Surrogate-model predictions

According to ML-HSE06, a nearest-neighbor pair of a Ga atom occupying an As site and an Ag_Ga substitution in zinc-blende GaAs has a fixed-charge binding energy for Ag_Ga(-1) + Ga_As(-1) → Ag_Ga–Ga_As(-2) of 0.64 eV.
According to ML-HSE06, Mo on the Sc site next to a H_i interstitial in cubic Sc2O3 (Ia-3) has a pair binding energy (Mo_Sc(+3) + H_i(+1) → Mo_Sc–H_i(+4)) of -0.64 eV.
According to surrogate HSE06, Mn on Ga's site next to interstitial Ni in wurtzite GaN has a binding energy of the pair in charge state 0 of 1.29 eV.
At the ML-predicted HSE06 level, Mo occupying one In site adjacent to Sn at a site normally held by In in zinc-blende InP shows a binding energy of the +1 complex of 0.03 eV.
At the estimated HSE06 level, Ag on Si's site next to interstitial Si in diamond cubic Si shows a fixed-charge binding energy (q = 0) of 3.09 eV.
At the surrogate HSE06 level, F at an interstitial site directly beside Cl at a site normally held by Se in bulk 2H-WSe2 shows a binding energy when E_F lies at mid-gap of 0.7 eV.
At the ML-predicted HSE06 level, the V_Zn-Fe_i pair in zinc-blende ZnS shows a binding energy of the pair in charge state +2 of 1.46 eV.
At the ML-predicted HSE06 level, arsenic in place of one nitrogen atom paired with a tantalum atom occupying an aluminum site in wurtzite AlN shows a binding energy of the pair in charge state -2 of 0.97 eV.
According to ML-HSE06, Al on Sn's site next to Na on Sn's site in rutile SnO2 has an association energy for Al_Sn(0) + Na_Sn(-1) → Al_Sn–Na_Sn(-1) of 1.19 eV.
At the ML-estimated HSE06 level, a complex of Au substituting for Si and a B atom occupying a Si site in 3C-SiC shows a binding energy (Fermi level at the valence band's top) of 0.58 eV.
At the surrogate HSE level, an interstitial vanadium atom complexed with W incorporated on the Zr sublattice in baddeleyite (zirconium dioxide) shows a binding energy (positive if they attract) (Fermi level at the conduction band's bottom) of 0.91 eV.
At the surrogate HSE06 hybrid DFT level, Li replacing Mg neighboring interstitial vanadium in B1 MgO shows a binding energy of the complex (positive if bound) for Li_Mg⁻¹ + vanadiumᵢ⁺¹ -> (Li_Mg-vanadiumᵢ)⁰ of 0.9 eV.
At the surrogate HSE06 level, Pd on the Si sublattice and the V_Si defect on neighbouring sites in zinc-blende SiGe (an ordered alloy) shows a binding energy (positive if they attract) (between neutral defects) of 0.68 eV.
At the ML-estimated HSE06 level, Cl at an interstitial site in the first coordination shell of an empty C lattice site in diamond shows a binding energy of the pair in charge state +1 of 6.38 eV.
At the surrogate HSE06 level, a complex of a B_Hf substitution and an extra, interstitial oxygen atom in monoclinic HfO2 (P21/c) shows a binding energy (positive if they attract) (between neutral defects) of 1.45 eV.
According to estimated HSE06, Ba on In's site next to S on O's site in bixbyite In2O3 has an equilibrium binding energy at mid-gap of 1.43 eV.